Values estimated by a neural network for real and hypothetical materials:

[ML-r²SCAN+rVV10 with HSE06 band edges] Cs2Y2UTe6 in C2/m, niobium substitutional on uranium, defect formation energy minimized over growth conditions (remark: further charges may be stable): ΔHf (EF = E_VBM + Eg/2) = 0.90 eV